Machine-learning estimates, not calculations

Calculations on CaTiO3(100) covered by NaCl(110) with ML-predicted r2SCAN+rVV10 yield a work of separation W_sep of 0.86 J m-2.
Calculations on Hf2Te(100) covered by Ru7B3(0001) with ML-predicted r2SCAN+rVV10 yield a work of separation W_sep of 3.5 J m-2.
With ML-predicted r2SCAN+rVV10, we obtain for P63/m Nb3S4(10-10) on Pm-3m SmRh(100) a work of separation W_sep of 2.45 J m-2.
Calculations on FeSe2(101) covered by monoclinic Ga2O3(100) with ML-predicted r2SCAN+rVV10 yield a work of separation W_sep of 0.43 J m-2.